Estimates, from a fitted model

# ML-estimated band gap [eV]; ML-estimated point of fusion [K]; ML-estimated coefficient of linear thermal expansion [10⁻⁶/K]; ML-estimated bulk modulus [GPa]
SnZr0.2Ti0.8Se3 | 0.69 1100 13.8 32.0
Fe1 Hf2 S9 Sr1 Y2 | 1.2 1600 9.6 67
Ca4 Co3 Mg5 N8 | 1.2 1600 12.3 90
Sr0.4Ca1.6ZrO4 | 5.7 2400 10.3 126
Bi1 In1 Mg1 S4 | 1.7 1200 11.9 47.8
GaAs0.9N0.1 | 1.1 1400 6.4 79
As1 O8 P2 Sc1 | 5.4 1100 11.1 43.7
Br1 Li3 S1 | 4.9 1100 30.5 32.7
Al0.85In0.15P | 2.4 2000 3.7 84
Yb0.1Gd0.702Y0.078Sc0.1VHg0.02O4 | 3.6 1900 4.2 126
Cd3 O10 Te3 | 3.4 1200 11.2 78
C1 O7 P2 Rb4 | 5.8 1100 27.4 32.8
Pb1 S4 Sr2 | 1.8 1300 15.0 42.0
Cl3 Eu1 Mn1 O4 Te1 | 2.5 1000 13.2 43.2
Eu3Ag2Pb2Se8 | 1.0 1200 14.0 48.6
Dy2MnNiO6 | 1.6 1900 9.7 187
Cu7 H2 O16 Si4 | 3.2 1300 7.8 88
Ca3 Ga2 N4 | 2.9 1700 10.2 117
Ag2 Cr1 S4 | 0.9 860 14.1 29.0
Tl0.94Ag0.06SmS2 | 2.0 1500 14.9 46.3
LiHgPS4 | 2.9 900 13.9 32.9
Al1 Ca2 O5 Sc1 | 5.8 2100 9.3 131
Ca13 Sb22 Si6 Sn8 | 0.57 1100 14.4 42.1
Ba1 Ge6 Te10 | 0.8 850 16.0 25.9
S4 Ta1 Y1 | 1.6 1600 10.2 60
ZnF0.8I1.2 | 4.3 760 22.2 19.9
LiEuS | 1.3 1500 23.3 39.9
K1 Se4 Te1 Y1 | 1.5 960 20.8 26.6
Na0.5GePb1.75S3.88O0.12 | 2.1 1000 15.6 32.5
rubidium tetrachloropalladate | 1.9 750 43.7 13.6
MgO0.99N0.01 | 7.5 3000 11.5 162
ZnSiAg2Se3.8S0.2 | 2.3 1100 7.5 55